Machine-learning estimates, not calculations

When the copper–vacancy complex (Cu_i–V_O) in monoclinic hafnium oxide is calculated with ML-estimated hybrid DFT (HSE06) (remark: shallow levels aren't counted), the transition level above valence band (+1/0) is 4.88 eV.